Estimated by a model fitted to DFT

orthorhombic PdGe (011)/tetragonal TaAs (001) stack by ML-r2SCAN+rVV10 => separation work 3.28 J/m2
hexagonal V2AlC (0001)/anti-Ruddlesden-Popper Ca4P2O (001) stack by ML-r2SCAN+rVV10 (remark: this method failed a lab check: work of separation) => separation work 1.59 J/m2
hexagonal Ho (0001)/tetragonal TaAs (101) stack by ML-r2SCAN+rVV10 => separation work 3.75 J/m2
CsCl-type HoHg (100)/tetragonal ZrO2 (001) stack by ML-r2SCAN+rVV10 (remark: this method failed a lab check: work of separation) => separation work 2.76 J/m2
cubic MgAg (110)/cubic BeSe (110) stack by ML-r2SCAN+rVV10 (remark: this method failed a lab check: work of separation) => separation work 0.52 J/m2
cubic Pd3Sn (110)/fcc Ni (110) stack by ML-r2SCAN+rVV10 => separation work 3.41 J/m2
hexagonal Ru (10-11)/cubic ZrMo2 (100) stack by ML-r2SCAN+rVV10 => separation work 5.14 J/m2
tetragonal Sn (100)/tetragonal WSi2 (110) stack by ML-r2SCAN+rVV10 => separation work 1.72 J/m2